## U4Sn12Te3O21 in Pm
ML-PBEsol results
shear modulus: 21.8 GPa

## ZrCuAl2 in R-3m
ML-r2SCAN results
plasma frequency: 3.47 eV

## InxAl1−xN (x = 0.3125)/CdxZn1−xO (x = 0.0625) interface, pseudomorphic on GaN(10−10)
ML-HSE06 + SOC results
remark: this method failed a lab check
electron barrier from the first layer into the second: -0.34 eV

## Cd(0001) on Ta2C(0001) (anti-CdI2 structure)
ML-r²SCAN+rVV10 results
remark: this method failed a lab check
work of separation: 2.85 J/m²

## La6MnSn2S14 in P3, (21-30) surface
ML-r2SCAN results
surface energy: 0.69 J/m²

## Zn2Ni3Pt8 in P3m1, #156
ML-r2SCAN results
formation energy: -0.22 eV per atom

## a-Si0.51Al0.24Ca0.25O0.65N0.65
ML-r2SCAN results
remark: a learned potential made the glass
static dielectric constant: 9.7

## La0.5Er0.5O1.29N0.14 on a 1L WS2 substrate
ML-r²SCAN with hybrid band edges results
remark: a learned potential made the glass; this method failed a lab check; 4f levels left out
electron barrier: 2.92 eV